Machine-learning estimates, not calculations

monoclinic HfO2 in P21/c, nearest-neighbour configuration of the Re_Hf substitutional defect and N at an interstitial site | ML-estimated HSE06 | binding energy (positive if they attract) (Fermi level at mid-gap): 0.94 eV
monoclinic ZrO2 in P21/c, complex of substitutional Nb on the Zr sublattice and a Co_i interstitial | surrogate HSE06 | binding energy (positive if they attract) (Nb_Zr(0) + Co_i(+1) → Nb_Zr–Co_i(+1)): 0.26 eV